Surrogate-model predictions for real and hypothetical materials:

Crystal & Space group & System & Functional & Remark & Result \\
\hline
Bi17As2 & R3 & (11-20) surface & ML-r2SCAN+rVV10 & - & surface energy per unit area 0.45 J m⁻² \\
Bi$_4$Ge$_3$O$_{12}$ & Pc, monoclinic & Ge on the Bi site (GeBi) & ML-HSE06 hybrid DFT & further charges may be stable & trap level E$_t$ − E$_v$ (1+/0) 2.31 eV \\
Mo(110) on a calcite-type MgCO$_3$(10$\bar{1}$4) substrate & - & - & ML-r2SCAN+rVV10 with HSE06 band edges & - & Schottky barrier height for electrons 2.32 eV \\
MgZn2Si2O7 & C2/c & - & an ML model of an optimally tuned hybrid with spin-orbit coupling & - & estimated band gap 7.24 eV \\
Ba$_x$Sr$_{1-x}$HfO$_3$ (x = 0.5)–BaSnO$_3$ heterointerface, pseudomorphic on PbZr$_{0.25}$Sn$_{0.75}$O$_3$(001) & - & - & an ML model of a dielectric-dependent hybrid with spin–orbit coupling & this method failed a lab check & conduction band offset ΔE$_c$ (positive if lower in Ba$_{0.5}$Sr$_{0.5}$HfO$_3$) -2.98 eV \\
C13H9CdNO4 & #15 & Cd vacancy defect & ML-r2SCAN with HSE06 band edges & further charges may be stable & trap level E$_t$ − E$_v$ (0/1-) 1.49 eV \\
Mn$_5$Si$_3$O$_{12}$ & I4$_1$/a, tetragonal & temperature: 300 & ML-r2SCAN meta-GGA & - & directionally averaged lattice thermal conductivity κ$_l$ at 300 K for a monoisotopic composition (Peierls–Boltzmann equation, r2SCAN) 1.85 W/m·K \\
Co$_5$Ge (010) & Cmmm, orthorhombic & - & ML-DFT (PBEsol) & - & work function Φ 4.81 eV \\
Ti10SbS6 & P-31m & - & ML-r2SCAN meta-GGA & - & modulus of rigidity 70 GPa \\
VNi$_2$Ga/InAlP$_2$(001) & - & - & ML-r2SCAN meta-GGA & - & interface energy per unit area 0.24 J m⁻² \\
Si–Al–Ti–Mg–O glass (18.5 at.% Si, 9.6 at.% Al, 5.3 at.% Ti, 2.1 at.% Mg and 64.3 at.% O) & - & - & an ML model of a learned potential & - & mass density (ρ) 2.51 g/cc \\
B in Ni at 900 K & - & - & ML-r2SCAN meta-GGA & - & free energy of grain boundary segregation -1.58 eV \\
Ni$_2$ZnSn$_4$ (0001) & R$\bar{3}$m, rhombohedral & - & ML-r2SCAN meta-GGA & - & surface energy per unit area 0.69 J m⁻² \\
YSi$_3$N$_5$ & P2$_1$2$_1$2$_1$, orthorhombic & substitutional Zr on the Y site (ZrY) & ML-HSE06 hybrid DFT & further charges may be stable & trap level E$_t$ − E$_v$ (1+/0) 3.28 eV \\
GdCdAsO (001) & P4/nmm, tetragonal & from the bulk band edges & ML-HSE06 hybrid DFT & - & IP 4.59 eV \\
Y$_4$Rh$_2$Zn$_5$ & P2/m, monoclinic & - & ML-r2SCAN meta-GGA & - & formation energy from the elements -0.50 eV per atom \\